Estimates, from a fitted model

For each compound: ML-estimated band gap [electron volts]; ML-estimated thermal conductivity κ [W/(cm K)]
Cc Ta₀.₀₃VP₀.₉₇O₅ is 2.36 0.045
Na4Mn2Co3Cl14 is 3.61 0.011
CdSe₀.₁₅Te₀.₈₅ is 1.41 0.022
MnCsPI₆ is 2.34 0.0066
Bi₄Ge₁.₈Si₁.₂O₁₂ is 3.89 0.019
Gd₂O₀.₆Se₂.₄ is 2.10 0.016
Sn₅Rb₄Sb₈Te₂₄ is 0.49 0.0045
Ge₀.₅₈Sn₀.₄₂Sb₂Te₄ is 0.38 0.0063
K₂Si₃ZnTe₈ is 1.68 0.0076
In₂BiP₃O₁₂ is 3.82 0.025
Te₀.₂₅Sn₀.₇₅Cl₂ is 2.88 0.0079
zinc phosphide ZnP is 1.25 0.031
SiSbSe is 1.39 0.029
silver gadolinium copper sulfide Ag₂Gd₄Cu₄S₉ is 1.81 0.0073
indium samarium strontium telluride InSmSr₂Te₅ is 1.40 0.0064
barium molybdenum oxide Ba₂MoO₅ is 3.48 0.016